Surrogate-model predictions

Calculations on cubic trivanadium silicide (100) on cubic cadmium telluride (100) with ML-predicted r2SCAN+rVV10 (remark: this method failed a lab check: work of separation) yield an interfacial work of separation of 2 J/m².
With ML-predicted r2SCAN+rVV10, we obtain for beryllium(0001) in contact with calcium titanate (100) (orthorhombic perovskite type) (remark: this method failed a lab check: a work of adhesion's change between two substrates) an interfacial work of separation of 1.1 J/m².
With ML-predicted r2SCAN+rVV10, we obtain for hexagonal tungsten carbide (10-10) on cubic Sr3BiN(110) (remark: this method failed a lab check: work of separation) an interfacial work of separation of 1.4 J/m².
Calculations on cubic tantalum nitride (100) on cubic YMg(110) with ML-predicted r2SCAN+rVV10 yield an interfacial work of separation of 2.5 J/m².
With ML-predicted r2SCAN+rVV10, we obtain for Im-3m Ta(110) on P-3m1 SiTe2(0001) an interfacial work of separation of 3 J/m².
Calculations on hexagonal Hf5Ge3(0001) on trigonal lanthanum oxysulfide (0001) with ML-predicted r2SCAN+rVV10 (remark: this method failed a lab check: work of separation) yield an interfacial work of separation of 1.7 J/m².
With ML-predicted r2SCAN+rVV10, we obtain for tetragonal Ta2Ni(211) on orthorhombic Pd3S(110) an interfacial work of separation of 4.8 J/m².
Calculations on cubic zirconium carbide (100) on orthorhombic nickel monosilicide (001) with ML-predicted r2SCAN+rVV10 yield an interfacial work of separation of 3 J/m².
With ML-predicted r2SCAN+rVV10, we obtain for cubic Co2FeAl(110) on tetragonal Hf3Ge(110) an interfacial work of separation of 4.1 J/m².
With ML-predicted r2SCAN+rVV10, we obtain for cubic LuIr2(110) on orthorhombic platinum silicide (101) an interfacial work of separation of 3.9 J/m².
With ML-predicted r2SCAN+rVV10, we obtain for lanthanum(001) in contact with molybdenum disilicide (110) (molybdenum disilicide type) (remark: this method has passed no lab check, and failed one on pairs that react) an interfacial work of separation of 2.6 J/m².
Calculations on monoclinic Ni3Sn4(100) on tantalum nitride (10-11) (P-6m2) with ML-predicted r2SCAN+rVV10 yield an interfacial work of separation of 3.8 J/m².
With ML-predicted r2SCAN+rVV10, we obtain for P63/mmc Hf(0001) on Pm-3m VIr3(110) an interfacial work of separation of 5.8 J/m².
With ML-predicted r2SCAN+rVV10, we obtain for tetragonal platinum manganese (110) on tetragonal cesium azide (110) (remark: this method failed a lab check: work of separation) an interfacial work of separation of 0.2 J/m².
With ML-predicted r2SCAN+rVV10, we obtain for hexagonal niobium digermanide (0001) on cubic aluminum antimonide (111)A (remark: this method failed a lab check: work of separation) an interfacial work of separation of 1.5 J/m².
Calculations on rhombohedral strontium orthovanadate (0001) on cubic sodium chloride (100) with ML-predicted r2SCAN+rVV10 yield an interfacial work of separation of 0.4 J/m².